Crystal  Functional  Specific interface energy γ_i [J/m^2]
YNi3 in contact with In2AsP(001)  ML-r2SCAN  -0.64
RuB2 in contact with GaSb(100)  ML-r2SCAN  1.30
V3Ir in contact with Si(110), with Zr segregation  ML-r2SCAN  0.33
TaSi2 in contact with β-Ga2O3(100)  ML-r2SCAN  1.13
HfIr3 on CdS(0001)  ML-r2SCAN  0.54
Be on ZnO(000-1)  ML-r2SCAN  -4.40
LaSn3 in contact with β-Ga2O3(-201)  ML-r2SCAN  -1.40
LaRh3 in contact with AlGaSb2(001)  ML-r2SCAN  -0.52
ScAg4 on CdZnTe2(001)  ML-r2SCAN  0.12
YAg on AlGaN2(10-10)  ML-r2SCAN  -0.86
Ti3Pd5 on 6H-SiC(000-1)  ML-r2SCAN  1.49
Nb3Au on ZnO(000-1)  ML-r2SCAN  -1.21
YIn3 in contact with α-Ga2O3(0001)  ML-r2SCAN  -2.46
LaOs2 in contact with diamond(100)  ML-r2SCAN  3.32
ScP on 6H-SiC(000-1)  ML-r2SCAN  2.11
La3In in contact with SiGe(100)  ML-r2SCAN  -1.41
Ti3Cu4 in contact with BAs(110)  ML-r2SCAN  0.10
Mg2Y in contact with SiGe(110)  ML-r2SCAN  -0.65
Re on α-Ga2O3(0001)  ML-r2SCAN  2.15
PdSn in contact with Cd2SeTe(001)  ML-r2SCAN  0.76
Ni3B in contact with ZnSe(110)  ML-r2SCAN  1.55
NiZn on 3C-SiC(001)  ML-r2SCAN  1.47
Re3B in contact with ZnO(0001)  ML-r2SCAN  2.25
Ni3Ge in contact with ZnTe(110)  ML-r2SCAN  1.29
LaSe on Si(001), with segregated Hf  ML-r2SCAN  0.68
CaSi in contact with diamond(100)  ML-r2SCAN  3.87
ZrRuSi in contact with AlGaSb2(110)  ML-r2SCAN  0.96
Hf2Si in contact with diamond(100)  ML-r2SCAN  3.58
BaGe6 in contact with InAlAs2(001)  ML-r2SCAN  -0.38
Sc5Si3 in contact with β-Ga2O3(010)  ML-r2SCAN  -2.64
ReSi in contact with α-Ga2O3(0001)  ML-r2SCAN  -0.19
Hf5Ge3 on Ge(111)  ML-r2SCAN  0.84